Formula & Theory & Remark & Predicted Tauc optical gap [eV] \\
\hline
amorphous Si$_{32.8}$Al$_{2.1}$O$_{58}$N$_{7.2}$ & ML-r2SCAN with HSE06's shift & a learned potential made the glass; this method failed a lab check & 6.45 \\
amorphous Si62Al24Be14 oxide & ML-r2SCAN with HSE06's shift & a learned potential made the glass; this method failed a lab check & 6.74 \\
amorphous ZnTe (atomic ratio Zn:Te = 21:79) & ML-r2SCAN with HSE06's shift & a learned potential made the glass; this method failed a lab check & 0.71 \\
amorphous La74B21Ni5 oxide & ML-r2SCAN with HSE06's shift & a learned potential made the glass; this method failed a lab check & 4.84 \\
amorphous Zr$_{27.3}$Ge$_6$O$_{66.7}$ & ML-r2SCAN with HSE06's shift & a learned potential made the glass; this method failed a lab check & 5.13 \\
amorphous Ni80Hf15W5 oxide & ML-r2SCAN with HSE06's shift & a learned potential made the glass; this method failed a lab check & 4.07 \\
amorphous Mg$_{39}$Zn$_{11}$O$_{50}$ & ML-r2SCAN with HSE06's shift & a learned potential made the glass; this method failed a lab check & 3.41 \\
amorphous Mg$_{36.3}$Ba$_{5.6}$P$_{4.7}$O$_{53.5}$ & ML-r2SCAN with HSE06's shift & a learned potential made the glass; this method failed a lab check & 4.78 \\
amorphous Zr88P12 oxide & ML-r2SCAN with HSE06's shift & a learned potential made the glass; this method failed a lab check & 5.14 \\
amorphous Hf$_{16.4}$Zn$_{13.9}$Sr$_7$Ga$_{3.7}$O$_{59.1}$ & ML-r2SCAN with HSE06's shift & a learned potential made the glass; this method failed a lab check & 4.33 \\
amorphous Y54Al46 oxide & ML-r2SCAN with HSE06's shift & a learned potential made the glass; this method failed a lab check & 5.60 \\
amorphous HfAsS (atomic ratio Hf:As:S = 38:45:17) & ML-r2SCAN with HSE06's shift & a learned potential made the glass; this method failed a lab check & 2.21 \\
amorphous Y72Si16Zr12 oxynitride with 22% N & ML-r2SCAN with HSE06's shift & a learned potential made the glass; this method failed a lab check & 3.88 \\
amorphous Ge$_{21.7}$Ta$_{5.8}$Hf$_{3.6}$Te$_{1.3}$O$_{67.6}$ & ML-r2SCAN with HSE06's shift & a learned potential made the glass; this method failed a lab check & 4.92 \\
amorphous Si$_{24.3}$Ca$_{10.2}$Zr$_{4.7}$O$_{45.5}$N$_{15.2}$ & ML-r2SCAN with HSE06's shift & a learned potential made the glass; this method failed a lab check & 4.43 \\
amorphous Si$_{24.4}$B$_9$Ti$_{2.5}$O$_{57.7}$N$_{6.4}$ & ML-r2SCAN with HSE06's shift & a learned potential made the glass; this method failed a lab check & 4.57 \\
amorphous Sr72Hf28 oxide & ML-r2SCAN with HSE06's shift & a learned potential made the glass; this method failed a lab check & 4.61 \\
amorphous Mg$_{43.5}$Si$_{4.3}$O$_{52.2}$ & ML-r2SCAN with HSE06's shift & a learned potential made the glass; this method failed a lab check & 4.43 \\
amorphous SiAsSe (atomic ratio Si:As:Se = 2:50:48) & ML-r2SCAN with HSE06's shift & a learned potential made the glass; this method failed a lab check & 1.43 \\
amorphous Si76Pb14Ge10 oxide & ML-r2SCAN with HSE06's shift & a learned potential made the glass; this method failed a lab check & 5.28 \\
amorphous Al$_{21.4}$Nb$_{6.9}$Si$_{5.1}$Y$_{2.9}$O$_{63.8}$ & ML-r2SCAN with HSE06's shift & a learned potential made the glass; this method failed a lab check & 4.58 \\
amorphous Ge20Se67S13 & ML-r2SCAN with HSE06's shift & a learned potential made the glass; this method failed a lab check & 1.82 \\
amorphous Si$_{13.9}$Ga$_{10.4}$W$_{8.1}$O$_{67.6}$ & ML-r2SCAN with HSE06's shift & a learned potential made the glass; this method failed a lab check & 4.52 \\
amorphous Ge47In12Te41 & ML-r2SCAN with HSE06's shift & a learned potential made the glass; this method failed a lab check & 0.31 \\
amorphous Y$_{13.2}$Ta$_{12.9}$Al$_{8.7}$O$_{65.2}$ & ML-r2SCAN with HSE06's shift & a learned potential made the glass; this method failed a lab check & 5.05 \\
amorphous Si$_{17.3}$Ti$_{10.5}$Ca$_{8.3}$O$_{63.9}$ & ML-r2SCAN with HSE06's shift & a learned potential made the glass; this method failed a lab check & 4.57 \\
amorphous Ga$_{12.6}$Sn$_{12.9}$Hf$_{7.5}$In$_{2.9}$O$_{64.1}$ & ML-r2SCAN with HSE06's shift & a learned potential made the glass; this method failed a lab check & 3.17 \\
amorphous GeTeS (atomic ratio Ge:Te:S = 31:32:37) & ML-r2SCAN with HSE06's shift & a learned potential made the glass; this method failed a lab check & 0.94 \\
amorphous Te$_{17.54}$Nb$_{9.89}$Ge$_{3.83}$Ca$_{0.64}$O$_{68.1}$ & ML-r2SCAN with HSE06's shift & a learned potential made the glass; this method failed a lab check & 3.70 \\
amorphous Hf$_{28.5}$W$_5$O$_{55.2}$N$_{11.3}$ & ML-r2SCAN with HSE06's shift & a learned potential made the glass; this method failed a lab check & 3.58 \\
amorphous Ta45Si37La12Sr6 oxide & ML-r2SCAN with HSE06's shift & a learned potential made the glass; this method failed a lab check & 5.09 \\
amorphous Hf$_{23.3}$La$_{7.4}$B$_{4.6}$O$_{64.7}$ & ML-r2SCAN with HSE06's shift & a learned potential made the glass; this method failed a lab check & 5.60 \\